Machine-learning estimates, not calculations

[ML-HSE06] SiO2 (space group P3221), interstitial Hf atom carrying total charge 0, α-quartz: migration energy = 1.27 eV
[surrogate r2SCAN] BN, La in interstitial configuration, q = +3, hexagonal: migration barrier = 0.82 eV
[ML-predicted r2SCAN] La2O3 (space group P-3m1), Pd in interstitial configuration, q = +3, hexagonal: migration energy = 1.61 eV
[ML-predicted r2SCAN] LaAlO3, Sb_i in the +5 charge state, rhombohedral: hopping barrier for long-range diffusion = 2.88 eV
[surrogate r2SCAN] HfO2 (space group Pca21), Fe_i carrying total charge 0, polar orthorhombic: rate-limiting migration barrier = 1.55 eV
[ML-estimated r2SCAN] ZnTe (space group F-43m), Te-site O with an adjacent Te vacancy in charge state +4, zinc-blende: activation energy for migration = 1.27 eV
[ML-estimated r2SCAN] ZnS (space group F-43m), Al migration by the interstitial mechanism, zinc-blende, charge +1: long-range migration barrier = 1.09 eV
[surrogate r2SCAN] BeO, 0 state of the Cr interstitial, wurtzite: migration barrier = 1.23 eV
[surrogate r2SCAN] GaN (space group P63mc), O migration by the interstitial mechanism, wurtzite, charge +2: rate-limiting migration barrier = 1.86 eV
[estimated HSE06] Cu2O (space group Pn-3m), W_i with charge +3, cuprite: diffusion barrier = 1.49 eV
[surrogate r2SCAN] SiC (space group F-43m), Hf migration by the vacancy mechanism, 3C, on Si's site, paired with a vacancy of Si, charge 0: migration barrier = 5.19 eV
[estimated r2SCAN] ZrO2 (space group P21/c), Ca on Zr moving with a neighbouring V_Zr with charge -6, monoclinic: migration barrier = 2.52 eV
[ML-predicted HSE06] GeO2 (space group P3121), interstitial hydrogen diffusion, α-quartz, charge -1: activation energy for migration = 0.6 eV
[surrogate r2SCAN] TiO2 (space group P42/mnm), Si on interstitial sites carrying total charge +2, rutile: rate-limiting migration barrier = 1.03 eV
[ML-predicted r2SCAN] GaP (space group F-43m), +1 state of the Ru interstitial, zinc-blende: migration energy = 0.82 eV
[ML-predicted HSE06] InGaZnO4 (space group P2/m), Ta migration by the interstitial mechanism, ordered crystalline, charge +3: rate-limiting migration barrier = 1.16 eV
[surrogate r2SCAN] garnet Y3Al5O12, interstitial Sn in charge state 0: activation energy for migration = 0.66 eV
[ML-predicted r2SCAN] zinc-blende GaSb, interstitial Ti atom in the 0 charge state: migration barrier = 1.14 eV
[ML-r2SCAN] Nb (space group Im-3m), Zn migration by the vacancy mechanism, bcc, on Nb's site, paired with a vacancy of Nb: migration barrier = 0.97 eV
[surrogate HSE06] In2O3 (space group Ia-3), Cl migration by the interstitial mechanism, bixbyite, charge +3: kinetic barrier to long-range diffusion = 1.8 eV
[ML-predicted HSE06] rutile SnO2, mobile interstitial S, q = -2: long-range migration barrier = 0.53 eV
[ML-predicted r2SCAN] MoS2 (space group P63/mmc), interstitial H in charge state -1, bulk 2H: rate-limiting migration barrier = 0.7 eV
[estimated HSE06] zircon, ZrSiO4, Hf atom at an interstitial site carrying total charge +2: rate-limiting migration barrier = 0.66 eV
[surrogate r2SCAN] TaC (space group Fm-3m), vacancy-assisted Nb on C sites (with V_C), rock-salt: rate-limiting migration barrier = 4.44 eV